Approximate values from a learned model for known or invented materials.

With ML-B3LYP, we obtain for orthorhombic Ac2ScGaO6 [Fmmm, No. 69] a heat of formation of -3.3 eV/atom.

Calculations on In7CoSb8 [F-43m] with ML-r2SCAN+rVV10 yield a heat of formation of -0.1 eV/atom.

Calculations on orthorhombic Hf9Ti6Nb6C11 [Pmmn, No. 59] with ML-r²SCAN yield a heat of formation of -0.7 eV/atom.

Calculations on Th2Zn17-type Sm2Zn17 with ML-r²SCAN yield a heat of formation of -0.3 eV/atom.

Calculations on orthorhombic potassium magnesium fluoride [Imma, No. 74] with ML-r²SCAN yield a heat of formation of -3.6 eV/atom.

Calculations on orthorhombic sodium hydroxide [Pcca, No. 54] with ML-r2SCAN+rVV10 yield a heat of formation of -1.5 eV/atom.

With ML-r2SCAN+rVV10, we obtain for cubic Ni11Ge3S2 [F-43m, No. 216] a heat of formation of -0.2 eV/atom.

With ML-r2SCANh, we obtain for Ti3Bi2Pd3O12 [Fd-3m] a heat of formation of -1.9 eV/atom.

Calculations on triclinic Cs2MgMo2O8 [P-1, No. 2] with ML-r²SCAN yield a heat of formation of -2.4 eV/atom.

Calculations on hexagonal V2NS [P6_3/mmc, No. 194] with ML-r²SCAN yield a heat of formation of -1.2 eV/atom.

Calculations on orthorhombic Sc5ZrRh6 [Cmc2_1, No. 36] with ML-r²SCAN yield a heat of formation of -1.0 eV/atom.

Calculations on tetragonal Ni2ThIr2 [I4/mmm, No. 139] with ML-r²SCAN yield a heat of formation of -0.5 eV/atom.

Calculations on tetragonal Rh9Ir2Pt [P4/mmm, No. 123] with ML-r²SCAN yield a heat of formation of 0.0 eV/atom.

With ML-r²SCAN, we obtain for SrSnSiS4 [P21/m] a heat of formation of -1.2 eV/atom.

Calculations on monoclinic Ti2Ge5 [P2_1/m, No. 11] with ML-r²SCAN yield a heat of formation of -0.3 eV/atom.

Calculations on orthorhombic SrRh3Ge2 [Imma, No. 74] with ML-r²SCAN yield a heat of formation of -0.7 eV/atom.